# Properties predicted by machine learning (not simulated directly)

- PuSbO (P4/nmm): ML-r²SCAN+rVV10 longitudinal acoustic velocity 3.60 km s⁻¹
- orthorhombic SrAg3Si2 (Imma): ML-r²SCAN longitudinal acoustic velocity 4.44 km s⁻¹